crystal  space group  case  method  v_median of heat-carrying phonons [km/s]
FeRe3O12  P6_3/m, #176  T = 300 K  ML-r2SCAN+U  1.77
BaMgSO  P3121  at 300 K  ML-r2SCAN meta-GGA  2.49